Pm-3m KMgF3(100) on Cmcm YSi(111) / ML-r2SCAN+rVV10 (remark: this method failed a lab check) / interface separation energy 0.8 J/m^2
Fm-3m NaF(100) on Cmcm YGe(001) / ML-r2SCAN+rVV10 (remark: this method failed a lab check) / interface separation energy 0.6 J/m^2